# Values estimated by a neural network for known or invented materials (not first-principles results)

[ML-r2SCAN+rVV10] AgDyTe2 in P-421m, no. 113: average phonon frequency = 92 cm^-1
[ML-r2SCAN+rVV10] RhSc3S6 in R-3, no. 148: average phonon frequency = 234 cm^-1
[ML-r²SCAN] Os2Ni2Zn3 in R-3, no. 148: average phonon frequency = 165 cm^-1
[ML-r2SCAN+rVV10] Ba3InSb5Au4 in I-4m2, no. 119: average phonon frequency = 88 cm^-1
[ML-r2SCAN+U] Ga2LiRbNa4F12 in Cm, no. 8: average phonon frequency = 261 cm^-1
[ML-r²SCAN] GaCuGeTe4 in I-4, no. 82: average phonon frequency = 126 cm^-1
[ML-r²SCAN] SrIrAu2 in Cmcm: average phonon frequency = 99 cm^-1
[ML-r²SCAN] PbPt2ZnF12 in Pm, no. 6: average phonon frequency = 279 cm^-1
[ML-r2SCAN+rVV10] Sr3TeS2 in P-3m1, no. 164: average phonon frequency = 138 cm^-1
[ML-r²SCAN] MoCr2Si6 in C222: average phonon frequency = 317 cm^-1
[ML-r2SCAN+U] Ir2Nb6VCl18 in R-3: average phonon frequency = 205 cm^-1
[ML-r2SCAN+rVV10] germanium(IV) sulfide in Ibam, no. 72: average phonon frequency = 233 cm^-1